Learned estimates of DFT results for possibly hypothetical materials (not calculations)

| compound | space group | case | method | remark | result |
|---|---|---|---|---|---|
| F12RaSb2 | C2 | fluorine antisite on the radium site, growth conditions giving the lowest defect formation energy | ML-r²SCAN with HSE06 band edges | further charges may be stable | formation energy with Fermi level in mid gap 2.36 eV |
| Fm-3m NaH(100) on I-42m Cu2ZnGeSe4(001) | - | - | ML-r²SCAN+rVV10 with HSE06 band edges | - | valence offset (film less substrate) -1.41 eV |